Compound	Symmetry	Method	dip reflectance [%]
Zr3Co2Rh	Cmmm	ML-r2SCAN	45
In₈Sn₆ICl	#123	ML-r2SCAN	66
Sc₄Be₂Zn₂Ga₂Ru₅Pt₅	#127	ML-r2SCAN	46
InSnS₂	#166	ML-r²SCAN+rVV10	35
LaYCuGa₂	#129	ML-r2SCAN	44
SrCo₂Te₂	#139	ML-r2SCAN	28
Y4PTe2Se	P2/m	ML-r²SCAN+rVV10	22
Ru₈Mo	#139	ML-r2SCAN	70
Nb₄AcSnC₂	#187	ML-r2SCAN	45
Au2TiSn	Cmcm	ML-r2SCAN	52
BaCuPu₂N₄	#63	ML-r2SCAN	25
YMg₂GeSi	#107	ML-r2SCAN	47